Ca₈ScAu₂ [C2/m]
functional: ML-r²SCAN
highest plasma frequency: 2.22 eV

CoRu₅Al₆ [Immm]
functional: ML-r²SCAN
highest plasma frequency: 5.55 eV

Cu₅Sn₂Bi₆PtS₁₂ [P3̄m1]
functional: ML-r²SCAN
highest plasma frequency: 2.02 eV

TaIn [Pmma]
functional: ML-r²SCAN
highest plasma frequency: 4.59 eV

Sr12Y4Zn4InAu8 [P4/mbm]
functional: ML-r²SCAN
highest plasma frequency: 2.25 eV

Ti₂CuZn₄Ga₃ [P4̄m2]
functional: ML-r²SCAN
highest plasma frequency: 4.02 eV

Ba₆Sr₂Ti₁₅Ir₃Pd₁₂ [Pmm2]
functional: ML-r²SCAN
highest plasma frequency: 2.63 eV

Sc₃PbPt₂ [P4bm]
functional: ML-r²SCAN
highest plasma frequency: 4.90 eV

Pd₇Al₃ [C2/m]
functional: ML-r²SCAN
highest plasma frequency: 4.62 eV

TiNbMoRh [P4mm]
functional: ML-r²SCAN
highest plasma frequency: 3.53 eV

InIrO₅ [C2/c]
functional: ML-r²SCAN
highest plasma frequency: 1.46 eV

Zr₂AgZn [P4mm]
functional: ML-r²SCAN
highest plasma frequency: 4.04 eV

La₅Al₄Ag [P4/mmm]
functional: ML-r²SCAN
highest plasma frequency: 2.90 eV

Cu₃Zn₂Ni [R3̄m]
functional: ML-r²SCAN
highest plasma frequency: 7.18 eV

Y2Hf3Mn3Zn6 [R-3m]
functional: ML-r²SCAN
highest plasma frequency: 2.31 eV

Fe₅Sn₂ [C2/c]
functional: ML-r²SCAN
highest plasma frequency: 4.51 eV